Surrogate-model predictions

compound; symmetry; case; theory; remark; (0/−) charge transition level above the VBM [eV]
InGaZnO4 (IGZO); P2/m; Fe replacing Ga next to Ag replacing In, chemically ordered alloy; ML-predicted HSE06; shallow levels aren't counted; 0.84